# Predictions of a model fitted to DFT (not calculations)

Q: What does ML-r²SCAN give for TaTi$_2$V$_6$SbP$_2$ (P3m1, trigonal)?
A: The maximum spin moment within an atomic sphere is 0.42 μB.

Q: What does ML-r²SCAN give for LaCoSnN (P4/nmm)?
A: The maximum spin moment within an atomic sphere is 0.92 μB.

Task: estimate the ML-r²SCAN result for Cr$_3$PdRh$_{12}$ (P4/mmm, tetragonal).
Answer: maximum spin moment within an atomic sphere 2.72 μB

Q: What does ML-r²SCAN give for AlNiAgMo (R$\bar{3}$m, rhombohedral)?
A: The maximum spin moment within an atomic sphere is 0.43 μB.

Task: estimate the ML-r²SCAN result for FrOsF$_8$ (P4/nmm, tetragonal).
Answer: maximum spin moment within an atomic sphere 0.52 μB

Task: estimate the ML-r2SCAN+U result for BaNi$_3$FeO$_8$ (C2/m, monoclinic).
Answer: maximum spin moment within an atomic sphere 3.85 μB

Q: What does ML-r2SCAN+U give for Ti$_4$Zn$_{20}$CrW$_7$O$_{42}$ (Pm, monoclinic)?
A: The maximum spin moment within an atomic sphere is 2.49 μB.

Q: What does ML-r²SCAN give for CeRhAl (Pnma, orthorhombic)?
A: The maximum spin moment within an atomic sphere is 0.67 μB.

Task: estimate the ML-r²SCAN result for Ag$_4$FeSi$_2$S$_7$ (C2, monoclinic).
Answer: maximum spin moment within an atomic sphere 3.31 μB

Task: estimate the ML-r2SCAN+U result for SrSnFeO5 (C2/c).
Answer: maximum spin moment within an atomic sphere 3.24 μB

Q: What does ML-r²SCAN give for Zr2Re2Si2C (I4/mmm)?
A: The maximum spin moment within an atomic sphere is 0.20 μB.

Q: What does ML-r²SCAN give for TaNbReTcO$_{12}$ (P2$_1$/m, monoclinic)?
A: The maximum spin moment within an atomic sphere is 0.64 μB.

Q: What does ML-r²SCAN give for LaNi$_5$In (P6$_3$/mmc, hexagonal)?
A: The maximum spin moment within an atomic sphere is 0.42 μB.

Task: estimate the ML-r2SCAN+U result for CaNiAs2O7 (P-1).
Answer: maximum spin moment within an atomic sphere 1.73 μB

Q: What does ML-r²SCAN give for Zr5VZn4 (P4/mmm)?
A: The maximum spin moment within an atomic sphere is 2.28 μB.

Task: estimate the ML-r2SCAN+U result for Ba$_3$NaCr$_4$Mo$_3$O$_{15}$ (P2$_1$3, cubic).
Answer: maximum spin moment within an atomic sphere 2.51 μB